Surrogate-model predictions

formula  functional  remark  result
cubic PdSb2(111)/trigonal Ta2C(0001) junction  ML-r²SCAN+rVV10  -  work of separation per unit area 3.3 J/m^2
cubic Ca2Nb2O7(110)/tetragonal Cu2ZnGeS4(110) junction  ML-r²SCAN+rVV10  -  work of separation per unit area 0.4 J/m^2
cubic CoSi(110)/cubic DyH2(110) junction  ML-r²SCAN+rVV10  -  work of separation per unit area 2 J/m^2
P63/mmc Ti3AlC2(0001) on R-3m KSmS2(0001)  ML-r²SCAN+rVV10  this method failed a lab check: work of separation  work of separation per unit area 0.4 J/m^2
cubic LiI(110)/monoclinic Ga2O3(100) junction  ML-r²SCAN+rVV10  -  work of separation per unit area 0.3 J/m^2
cubic ZnAl2O4(110)/hexagonal InGaO3(0001) junction  ML-r²SCAN+rVV10  -  work of separation per unit area 2.2 J/m^2
rhombohedral Mo3Te4(11-20)/tetragonal Sn(101) junction  ML-r²SCAN+rVV10  -  work of separation per unit area 0.7 J/m^2
cubic ScNi2(111)/cubic CuI(110) junction  ML-r²SCAN+rVV10  this method failed a lab check: work of separation  work of separation per unit area 1.8 J/m^2
cubic YMg(110)/hexagonal CrSi2(10-10) junction  ML-r²SCAN+rVV10  this method failed a lab check: work of separation  work of separation per unit area 3 J/m^2
hexagonal CdSe(11-20)/orthorhombic Sc2S3(001) junction  ML-r²SCAN+rVV10  -  work of separation per unit area 0.4 J/m^2
Fm-3m Au(111) on I41/amd MoB(001)  ML-r²SCAN+rVV10  -  work of separation per unit area 2.7 J/m^2
monoclinic Co2Al9(101)/hexagonal NbSe2(0001) junction  ML-r²SCAN+rVV10  -  work of separation per unit area 1.8 J/m^2
Pb(111)/Sn-terminated orthorhombic perovskite-type SrSnO3(010)  ML-r²SCAN+rVV10  this method failed a lab check: a work of adhesion's change between two substrates  interface separation energy 0.9 J/m^2
cubic Sc4C3(100)/cubic BeSe(100) junction  ML-r²SCAN+rVV10  -  work of separation per unit area 2.4 J/m^2
P6/mmm ZrB2(0001) on R-3m AgInO2(11-20)  ML-r²SCAN+rVV10  this method failed a lab check: work of separation  work of separation per unit area 4.1 J/m^2
cubic BAs(110)/SiO2(100) [P4_12_12] junction  ML-r²SCAN+rVV10  -  work of separation per unit area 2.3 J/m^2